Crystal  Space group  System  Functional  Remark  Result
C8H8Te2Br2  C2/m  -  ML-r²SCAN+rVV10  -  electron effective mass 1.48 electron masses
amorphous Al85Sr8Si7 oxide  -  -  ML-r²SCAN  a learned potential made the glass  static dielectric constant 8.5
Ca$_{2}$Cd$_{2}$OS$_{2}$F$_{2}$  I4/mmm  diffusion of interstitial F, ion charge: -1, path: the easiest  ML-HSE06 on a learned potential's paths  -  migration barrier 0.30 eV
Sr4Li7Ge6  Im-3m  -  ML-r²SCAN  -  plasma frequency 2.53 eV
ScHf$_{5}$Si$_{4}$(211) surface  P4/m  -  ML-r²SCAN  -  surface energy 2.03 J/m²
zirconium tungstate (ZrW$_{2}$O$_{8}$)  P2$_{1}$3  substitutional Ho impurity at the Zr site  ML-r²SCAN with HSE06 band edges  further charges may be stable; 4f levels left out  transition level above valence band (0/-1) 1.45 eV
ordered Hf$_{0.5}$Ti$_{0.5}$O$_{2}$  C2/c  H in an interstitial position  an ML model of the study of a defect (r²SCAN, against HSE06's band edges, with one trapped carrier's self-interaction removed)  further charges may be stable  defect's formation energy in mid-gap, under the growth that favours it 0.41 eV
K$_{2}$CaZnSb$_{2}$  Pnnm  -  ML-r²SCAN+rVV10  -  formation energy -0.74 eV per atom
Cs$_{3}$Rb$_{3}$Zn$_{2}$O$_{5}$  Cm  -  ML-r²SCAN  -  electronic permittivity by r2SCAN 3.28
Os$_{3}$Ta deposited on amorphous HfO$_{2}$  -  -  ML-r²SCAN  a learned potential made the glass; this method failed a lab check  effective work function 4.16 eV
Y$_{5}$Mo$_{2}$C$_{7}$  Cmmm  -  ML-GGA-PBEsol  -  bulk modulus 145 GPa
BaMgO2  P3121  interstitial Ba  ML-HSE  further charges may be stable  transition level above valence band (+1/0) 4.69 eV
Hg$_{3}$Al$_{3}$NbSi$_{2}$O$_{14}$  P321  diffusion of interstitial Hg, ion charge: 2, path: the easiest  ML-HSE06 on a learned potential's paths  -  migration barrier 0.47 eV
Cs$_{2}$CaThU$_{3}$B$_{4}$O$_{19}$  P$\bar{1}$  at a temperature of 300 K  ML-r²SCAN+U  -  isotopically pure lattice thermal conductivity 1.03 W/(m K)
LaPS4  P21/c  -  ML-r²SCAN  -  bulk modulus 30.9 GPa
Fe$_{3}$Pd$_{12}$Ag  P4/mmm  -  ML-r²SCAN  -  plasma frequency 5.24 eV
Sr$_{2}$YAlS$_{5}$(010) surface  Cmc2$_{1}$  from the bulk band edges  ML-HSE  -  ionization energy 7.16 eV
Tm$_{3}$MgIr$_{4}$(0001) surface  R$\bar{3}$m  -  ML-r²SCAN  -  work function 3.68 eV
junction between CdS and Al$_{0.875}$Ga$_{0.125}$Sb, coherently strained to (001)-oriented GaSb  -  -  ML-HSE06 with spin–orbit coupling  this method failed a lab check  electron barrier from the first layer into the second 1.17 eV
K6Na4Th3Cd3S14  P21  Cd vacancy  ML-r²SCAN+rVV10 with HSE06 band edges  further charges may be stable  transition level above valence band (0/-1) 1.07 eV
P3m1 CuScS2(11-20) on F-43m GaP(110)  -  -  ML-r²SCAN+rVV10  this method failed a lab check  work of separation 0.97 J/m²
Sc-terminated aluminium diboride-type ScB$_{2}$(11$\bar{2}$1)–Ni(111) interface  -  -  ML-r²SCAN+rVV10  this method failed a lab check  work of separation 3.10 J/m²
Hf$_{2}$Zn$_{3}$Ga$_{4}$Ru$_{2}$  R32  -  ML-r²SCAN  -  bulk modulus 137 GPa
two-layer Pb$_{5}$Se$_{2}$Cl$_{6}$ slab  -  -  ML-r²SCAN+rVV10  this method failed a lab check  work of separation 0.295 J/m²